Surrogate-model predictions

hafnon, HfSiO4, Ge on Si's site next to interstitial Co by ML-HSE06 (remark: shallow levels aren't counted) -> transition level above valence band (-2/-3) 6.8 eV
wurtzite AlN, Na on Al's site next to Sr on Al's site by estimated HSE06 -> stabilization energy of the pair in Na_Al(-1) + Sr_Al(0) → Na_Al–Sr_Al(-1) 0.71 eV
bulk 2H-WSe2, molybdenum replacing a tungsten atom next to substitutional tin on the tungsten sublattice by surrogate HSE06 -> binding energy (positive if they attract) (between neutral defects) -0.17 eV
wurtzite GaN, Mn_Ga substitutional defect adjacent to K on the Ga sublattice by ML-estimated HSE06 -> fixed-charge binding energy (q = -1) 1.11 eV
hexagonal La2O3 in P-3m1, single Cl interstitial directly beside a single Ba atom replacing La by estimated HSE06 -> pair binding energy for a Fermi level at the conduction band's bottom 0.26 eV
SiC in P63mc, As migration by the interstitial mechanism, 4H, charge -1 by ML-r2SCAN -> energy barrier for diffusion (excluding formation) 1.9 eV
zinc-blende ZnS, Li interstitial in the +1 charge state by ML-estimated HSE06 -> migration enthalpy 0.59 eV
bixbyite In2O3, single Zr atom replacing In adjacent to the N_i defect by ML-HSE06 (remark: shallow levels aren't counted) -> ε(+1/0) above the valence band maximum 1.65 eV